Rough figures, taken from calculations and perturbed at random.

For In₀.₅Al₀.₅P on (001) In₀.₅Ga₀.₅P with N substitution for P at the interface (sheet concentration of 1.55×10¹⁴ atoms/cm²), approximate r²SCAN gives the segregation energy (from the interior of In0.5Al0.5P) as -0.1 eV.
If you need the transition level above valence band (+4/+2) for S on O's site next to Zr on Hf's site in monoclinic HfO2 (P21/c), approximate HSE06 gives 0.94 eV.
Question: For a defect pair of beryllium incorporated on the silicon sublattice and magnesium incorporated on the silicon sublattice (BeSi–MgSi) in 4H-SiC (remark: Be_Si–Mg_Si(-4) may not be converged), what is the transition level above valence band (-3/-4) in approximate HSE06? Answer: about 2.18 eV.
For a defect pair of lanthanum incorporated on the hafnium sublattice and nitrogen incorporated on the oxygen sublattice (LaHf–NO) in ordered Hf₀.₅Zr₀.₅O₂ (Pc, chemically ordered alloy), we find the approximate r²SCAN metastable transition level above valence band (-1/-2) to be 1.47 eV.
If approximate r2SCAN+rVV10 with HSE06 band edges is used for loellingite FeAs₂(010) with a rhombohedral ZnPtF₆(011̄2) overlayer, the resulting conduction offset (film less substrate) is about 0.45 eV.
For the electron barrier from the first layer into the second of the interface of MgSe₁₋ₓTeₓ (x = 0.1875) with GaSb grown on GaSb(110) (remark: this method failed a lab check: barrier for electrons), approximate HSE06+SOC yields -0.2 eV.
Approximate HSE06 predicts the binding energy (positive if they attract) (Sn_Si(0) + N_i(0) → Sn_Si–N_i(0)) for a defect pair of substitutional tin and nitrogen in an interstitial position (Sn_Si–Nᵢ) in diamond cubic Si to be about 0.7 eV.
The short answer is that the approximate r²SCAN lowest energy found relative to the nearest pair (charge 0, 4.22 Å apart) for a defect pair of nitrogen incorporated on the oxygen sublattice and tantalum incorporated on the hafnium sublattice (NO–TaHf) in polar orthorhombic HfO₂ (Pca2₁) is 0.3 eV.
For the interface of Cd₀.₅Mg₀.₅S₀.₆₂₅Se₀.₃₇₅ with InP grown on InP(110) (remark: this method failed a lab check: barrier for electrons), the electron barrier from the first layer into the second at the approximate HSE06+SOC level of theory is about -0.2 eV.
With approximate HSE06, the binding energy (positive if they attract) (between neutral defects) for a defect pair of strontium incorporated on the hafnium sublattice and hydrogen in an interstitial position (Sr_Hf–Hᵢ) in ordered Hf₀.₅Zr₀.₅O₂ (Pc, chemically ordered alloy) is about 4.22 eV.
Question: For the Si₀.₅Ge₀.₅/Si(110) heterostructure with an interfacial Ge or Si atom replaced by In (sheet concentration of 0.6×10¹⁴ atoms/cm²) (remark: the alloy is an ordered stand-in), what is the segregation energy (from the interior of Si) in approximate r²SCAN? Answer: -0.13 eV.
As for a defect pair of gallium incorporated on the aluminum sublattice and nitrogen incorporated on the oxygen sublattice (GaAl–NO) in theta-Al₂O₃ (C2/m), the transition level above valence band (0/-1) with approximate PBE0 comes out at 3.1 eV.
Checked the approximate HSE06 metastable transition level above valence band (+1/0) for the oxygen vacancy (VO) in argutite (GeO₂) and got about 2.31 eV.
In the approximate r²SCAN description of interstitial vanadium diffusion in rutile SnO₂ (q=+4, unpaired electrons: 1), the upper bound on the migration barrier (in all three dimensions) is about 1.4 eV.
Entry for Cd on In's site next to P on In's site in zinc-blende InP (F-43m): approximate r²SCAN lowest energy found relative to the nearest pair (charge +1, 5.91 Å apart) = -0.1 eV.
